Surrogate-model predictions for possibly hypothetical materials

amorphous SiO2/HfO2 with an oxide layer of 75% Eu and 25% Ga
functional: ML-DFT-r2SCAN
remark: a learned potential made the glass; this method failed a lab check; the HfO2 is largely crystalline
ΔVth: -0.33 V

a-SiO2/TbO_x/a-HfO2 (10.9×10¹⁴ Tb atoms/cm² in the interlayer)
functional: ML-DFT-r2SCAN
remark: a learned potential made the glass; this method failed a lab check; the HfO2 is largely crystalline
ΔVth: -0.41 V

amorphous SiO2/HfO2 interface modified by an oxide layer of 75 at.% Ra and 25 at.% Ti on a cation basis
functional: ML-DFT-r2SCAN
remark: a learned potential made the glass; this method failed a lab check; the HfO2 is largely crystalline
ΔVth: -0.93 V

amorphous SiO2/HfO2 with an oxide layer of 75% Yb and 25% Zr
functional: ML-DFT-r2SCAN
remark: a learned potential made the glass; this method failed a lab check; the HfO2 is largely crystalline
ΔVth: -0.20 V

amorphous SiO2/HfO2 interface modified by an oxide layer of 50 at.% Al and 50 at.% La on a cation basis
functional: ML-DFT-r2SCAN
remark: a learned potential made the glass; this method failed a lab check; the HfO2 is largely crystalline
ΔVth: -0.35 V

amorphous SiO2/HfO2 with an oxide layer of 75% La and 25% Te
functional: ML-DFT-r2SCAN
remark: a learned potential made the glass; this method failed a lab check; the HfO2 is largely crystalline
ΔVth: -0.62 V

amorphous SiO2/HfO2 interface modified by an oxide layer of 75 at.% Lu and 25 at.% Sn on a cation basis
functional: ML-DFT-r2SCAN
remark: a learned potential made the glass; this method failed a lab check; the HfO2 is largely crystalline
ΔVth: -0.20 V

amorphous SiO2/HfO2 interface modified by an oxide layer of 75 at.% Pa and 25 at.% B on a cation basis
functional: ML-DFT-r2SCAN
remark: a learned potential made the glass; this method failed a lab check; the HfO2 is largely crystalline
ΔVth: -0.23 V

amorphous SiO2/HfO2 interface modified by an oxide layer of 75 at.% Dy and 25 at.% Mo on a cation basis
functional: ML-DFT-r2SCAN
remark: a learned potential made the glass; this method failed a lab check; the HfO2 is largely crystalline
ΔVth: -0.29 V

amorphous SiO2/HfO2 interface modified by an oxide layer of 50 at.% B and 50 at.% Bi on a cation basis
functional: ML-DFT-r2SCAN
remark: a learned potential made the glass; this method failed a lab check; the HfO2 is largely crystalline
ΔVth: -0.60 V

amorphous SiO2/HfO2 interface modified by an oxide layer of 75 at.% Yb and 25 at.% B on a cation basis
functional: ML-DFT-r2SCAN
remark: a learned potential made the glass; this method failed a lab check; the HfO2 is largely crystalline
ΔVth: -0.23 V

amorphous SiO2/HfO2 with an oxide layer of Be, at 10.9×10¹⁴ cations/cm²
functional: ML-DFT-r2SCAN
remark: a learned potential made the glass; this method failed a lab check; the HfO2 is largely crystalline
ΔVth: 0.05 V